## Mg$_3$V$_2$O$_5$ [C2/m, #12]
ML-r2SCAN+U results
largest atomic moment: 2.17 μB

## MnRh$_2$Se$_4$ [Pm$\bar{3}$m, #221]
ML-r2SCAN+rVV10 results
magnetisation: 0.000 T

## MgNi$_2$O$_3$ [P$\bar{3}$m1, #164], calculated at 300 K
ML-r2SCAN+U results
lattice thermal conductivity in 100 nm grains: 13.7 W/(m K)

## SrMg5Ge3 [I-42m]
ML-r2SCAN meta-GGA results
rms Fermi velocity: 2.64 ×10⁵ m/s

## HfZr$_2$Zn$_{11}$NiPd$_6$ [P6$_3$mc, #186]
ML-r2SCAN meta-GGA results
lowest plasmon: 13.1 eV

## C10H15CaNO9V2 [P-1]
ML-r2SCAN+rVV10 results
distance to the next conduction band: 0.03 eV

## amorphous Bi$_{0.38}$Pb$_{0.32}$W$_{0.2}$Te$_{0.1}$O$_x$
ML-r2SCAN with HSE06's shift results
remark: a learned potential made the glass; this method failed a lab check
refractive index at 633 nm: 2.238

## CaMgScSn$_2$ [I$\bar{4}$m2, #119]
ML-r2SCAN meta-GGA results
wavelength (dip in reflectance): 474 nm

## Mg$_4$MoO$_7$ [Amm2, #38]
ML-HSE06 hybrid DFT results
estimated least direct gap: 3.37 eV

## MgGa$_4$P$_4$Se [R3m, #160]
ML-r2SCAN meta-GGA results
hole polaron binding: 18.9 meV

## Zr$_5$Co$_2$ [C2/m, #12]
ML-r2SCAN meta-GGA results
cohesive energy with spin-orbit coupling: 5.40 eV/atom

## BaGa2Te4 [I422]
ML-r2SCAN meta-GGA results
r2SCAN gap without the coupling: 0.75 eV